Within ML-r²SCAN+rVV10 and r²SCAN, Bi2OSe2 (R3m) is found to have an elastic constant (C12) of 38 GPa.

Within ML-r2SCAN meta-GGA, MgN5As (P4/mmm) is found to have an elastic constant (C12) of 32 GPa.

tetragonal thorium diarsenide was studied in ML-r2SCAN meta-GGA, where its elastic constant (C12) equals 77 GPa.

Ba2RhAuGe (P4/nmm) was studied in ML-r2SCAN meta-GGA, where its elastic constant (C12) equals 29 GPa.

Within ML-r2SCAN meta-GGA, FrAmSe2 (R-3m) is found to have an elastic constant (C12) of 20 GPa.

Within ML-r2SCAN meta-GGA, MnAl2V2FeW2 (C2/m) is found to have an elastic constant (C12) of 95 GPa.

Within ML-r²SCAN+rVV10, Ba2CaAu3Bi4 (P-4m2) is found to have an elastic constant (C12) of 43 GPa.

CaMnGe2 (P21/m) was studied in ML-r2SCAN meta-GGA, where its elastic constant (C12) equals 37 GPa.

CdFeCr2O8 (P-1) was studied in ML-r²SCAN+U, where its elastic constant (C12) equals 46 GPa.

Within ML-r²SCAN+rVV10, HgSiSe (Cmcm) is found to have an elastic constant (C12) of 15 GPa.

Within ML-r²SCAN+U, ZnPtCrO3 (Cm) is found to have an elastic constant (C12) of 110 GPa.

Fr3K3Ir2Cl7F7 (P-3m1) was studied in ML-r2SCAN meta-GGA, where its elastic constant (C12) equals 17 GPa.

Within ML-r2SCAN meta-GGA, La2NiRu3 (R-3m) is found to have an elastic constant (C12) of 135 GPa.

Within ML-r²SCAN+rVV10, C7H9LiO9S (P-1) is found to have an elastic constant (C12) of 16 GPa.

CuTiPdAs2 (I-4m2) was studied in ML-r2SCAN meta-GGA, where its elastic constant (C12) equals 104 GPa.

CuAg5 (Cmmm) was studied in ML-r2SCAN meta-GGA, where its elastic constant (C12) equals 93 GPa.